Please note that all values here are machine-learned estimates of the indicated method's results, not actual calculations or measurements. Some random noise has been added.

For a system consisting of an extra Cr atom on the monolayer directly beside one H atom in place of a host S atom in monolayer WS2 (remark: all defects neutral), the surrogate HSE06 pair binding energy is 2.8 eV.
Based on surrogate r2SCAN+rVV10, the film-substrate work of separation (including relaxation, with the impurity remaining on the surface where it is more stable) for Cu(001) in contact with FeSi-type CoSi(110) across an interface containing 7.4 atoms/nm² of Cl (remark: this method has passed no lab check, and failed one on pairs that react) is estimated at about 0.5 J/m².
The short answer is that the surrogate HSE06 defect-pair binding energy for substitutional Zr on the La site and the V_La defect on neighbouring sites in hexagonal La2O3 (remark: all defects neutral) is 3.7 eV.
Density functional theory with surrogate HSE06 puts the pairwise binding energy for a complex of one vanadium atom in an interstitial position and Ge occupying one Si site at nearest-neighbour separation in hafnon, HfSiO4 (remark: all defects neutral) at 0.5 eV.
In this work, the total vacancy-dopant binding energy for a vacancy with two B and one Sb on neighbouring lattice sites in silicon (remark: all defects neutral) at the surrogate HSE06 level is 2.94 eV.
Surrogate r2SCAN puts the segregation energy (best interface site versus semiconductor bulk, negative values favour pile-up) for an interface between Lu and Si(110) containing the P-on-Si substitution (remark: an idealized interface) at -1.7 eV.
Turning to an interface between PdTe (relaxed from COD 1538227) and Si(111) containing Cu at an interstitial site (remark: an idealized interface), the surrogate r2SCAN dopant segregation energy (best interface site relative to the semiconductor interior, negative if the interface is preferred) amounts to -1.6 eV.
The surrogate r2SCAN functional places the relaxed work of separation (cost per unit area of detaching the film, with the impurity on the more favourable face) for Ta-ended Ta2B(001) (CuAl2 structure) covered first with Ti at 2.0 atoms per nm² and then with Sc(0001) (remark: not checked against measurements) at 3.3 J/m².
Surrogate HSE06 predicts the association energy (energy released on pairing, with all species neutral) for a single Mg atom replacing Be in the first coordination shell of Cd substituting for Be in wurtzite BeO to be 1.3 eV.
Entry for an interstitial Cu atom paired with the Nb-on-Si substitution at nearest-neighbour distance in SiGe, ordered as zinc blende (the real alloy is random): surrogate HSE06 pair stabilization energy (energy saved by combining two neutral defects into a neutral complex) = about 2.1 eV.
The surrogate r2SCAN functional places the relaxed work of separation (cost per unit area of detaching the film, with the impurity on the more favourable face) for Sb(0001) in contact with Si-ended CoSi(111) (FeSi structure) across an interface containing a sheet density of 2.3e14 F atoms per cm² (remark: not checked against measurements) at 0.61 J/m2.
In the case of the first-neighbour pair formed by a single Ba atom replacing Zn and the V_Ga defect in crystalline InGaZnO4, with Ga and Zn ordered in rows, the pair stabilization energy (energy saved by combining two neutral defects into a neutral complex) from surrogate HSE06 is about 2.4 eV.
This section concerns the Bi3SV complex in silicon, whose cluster binding energy (isolated neutral vacancy and dopants minus the neutral cluster) in surrogate HSE06 is 7.9 eV.
